| formula | space group | case | method | remark | result |
|---|---|---|---|---|---|
| single-layer HfS$_{2}$ in contact with Cu$_{3}$Au (111) | - | - | ML-r2SCAN+rVV10 with HSE06 band edges | this method failed a lab check | E$_{c}$ − E$_{F}$ at the interface 0.27 eV |
| Cu$_{27}$Ga$_{2}$AlNb$_{6}$ | #160 | - | ML-DFT-r2SCAN | - | Drude plasma frequency 2.60 eV |
| Sr0.5Pb0.5HfO3/SrHfO3 on PbZr0.5Hf0.5O3(001) | - | - | an ML model of a dielectric-dependent hybrid + SOC | this method failed a lab check | band offset CBM(SrHfO$_{3}$) − CBM(Sr$_{0.5}$Pb$_{0.5}$HfO$_{3}$) 0.86 eV |
| In$_{2}$Hf | #65 | (001) facet | ML-DFT-r2SCAN | - | WF 4.10 eV |
| Ba4CaTe5 | R-3m | - | ML-r2SCAN+rVV10 | without LO-TO splitting | highest phonon wavenumber at q = 0 (without LO–TO splitting) 171 cm^-1 |
| a-Al$_{2}$O$_{3}$ with a crystalline HfYN$_{2}$ metal gate | - | - | ML-DFT-r2SCAN | a learned potential made the glass | work per unit area to separate the interface without relaxation 1.72 J/m² |
| Mn$_{5}$Ge$_{6}$SbTe$_{13}$ | #139 | (112) facet | ML-RPBE | - | RPBE ΔE$_{ads}$(*H) 0.11 eV |
| AgGeAu$_{9}$SeS$_{6}$ | #25 | (122) facet, from the bulk band edges | ML-r2SCAN+rVV10 | - | E$_{vac}$ − E$_{VBM}$ 5.87 eV |
| glassy Ti$_{0.5}$P$_{0.33}$Zr$_{0.17}$O$_{2.17}$ | - | - | ML-r2SCAN+rVV10 | a learned potential made the glass | mass density 3.57 g/cm³ |
| Cu$_{2}$LaGe | #180 | - | ML-PBEsol + SOC | - | ρ(300 K) 71 micro-ohm cm |
| CsMoNSe₂ | Pbcm | - | ML-G0W0 with spin-orbit coupling | - | estimated E$_{gap}$ 1.96 eV |
| RhSr$_{4}$SbO$_{8}$ | #65 | - | ML-DFT-r2SCAN | - | high-frequency dielectric constant 4.38 |
| SmPt₂Ge₂ | P4/nmm | - | ML-DFT-r2SCAN | 4f levels left out | estimated E$_{gap}$ 0.00 eV |
| Ca2B5O9Cl·H2O | Cc | - | ML-DFT-r2SCAN | - | CBM effective mass 0.62 m0 |
| TiAs | P63/mmc | (0001) surface | ML-DFT-r2SCAN | - | WF 4.98 eV |
| Nb$_{3}$Ge/CdS (10$\bar{1}$0) Schottky junction | - | - | ML-DFT-r2SCAN | - | γ$_{int}$ 0.19 J/m² |
| Ti$_{3}$MgCa$_{7}$Te$_{3}$P$_{3}$ | #1 | - | ML-DFT-HSE06 | - | estimated E$_{gap}$ 0.34 eV |
| Sn$_{4}$Pd$_{6}$Sr | #187 | - | ML-DFT-r2SCAN | - | rigidity modulus 27.4 GPa |
| Ag4Zn3Al | I4/mmm | (411) surface | ML-DFT-r2SCAN | - | WF 4.44 eV |
| rock salt-type KBr (001) covered by Mo (110) | - | - | ML-r2SCAN+rVV10 with HSE06 band edges | - | E$_{c}$ − E$_{F}$ at the interface 1.59 eV |
| CdRu$_{2}$Ge | #225 | - | ML-DFT-r2SCAN | - | estimated E$_{gap}$ 0.00 eV |
| pyrochlore Gd$_{2}$Ti$_{2}$O$_{7}$ (110) grown on trigonal La$_{2}$O$_{2}$S (01$\bar{1}$1) | - | - | ML-r2SCAN+rVV10 with HSE06 band edges | 4f levels left out | band offset VBM(Gd$_{2}$Ti$_{2}$O$_{7}$) − VBM(La$_{2}$O$_{2}$S) -1.41 eV |
| In(101) on Ti-ended CaTiO3(010) (orthorhombic perovskite structure) | - | - | ML-r2SCAN+rVV10 with HSE06 band edges | - | E$_{c}$ − E$_{F}$ at the interface 0.26 eV |
| glassy silicon tantalum oxynitride (Si$_{0.94}$Ta$_{0.06}$O$_{1.658}$N$_{0.248}$) | - | - | ML-DFT-r2SCAN | a learned potential made the glass | energy of formation -2.61 eV/atom |
| NbCu$_{2}$KS$_{4}$ | #40 | (010) facet | ML-DFT-r2SCAN | - | surface energy σ 0.16 J/m² |
| Nb$_{7}$VGd$_{8}$O$_{32}$ | #5 | - | ML-DFT-r2SCAN | - | rigidity modulus 54 GPa |
| ScAgTl$_{2}$Cl$_{6}$ | #148 | (0001) facet, from the bulk band edges | ML-DFT-HSE06 | - | E$_{vac}$ − E$_{VBM}$ 7.05 eV |
| MgZnP4 | P41 | - | ML-HSE06, on the structure from r2SCANh | - | HSE06 electronic dielectric constant 7.40 |
| fcc Au (110)/cubic GaP (100) Schottky contact | - | - | ML-r2SCAN+rVV10 with HSE06 band edges | this method failed a lab check | E$_{c}$ − E$_{F}$ at the interface 1.43 eV |
| Y11Pt4In9 | Cmmm | - | ML-DFT-r2SCAN | - | Drude plasma frequency 2.88 eV |
| Ca4Ag2HgCd3V6O24 | P1 | - | ML-DFT-r2SCAN | - | ΔH$_{f}$ -2.35 eV/atom |
| Ca3YTe4 | Cmmm | - | ML-r2SCAN+rVV10 | - | Drude plasma frequency 3.22 eV |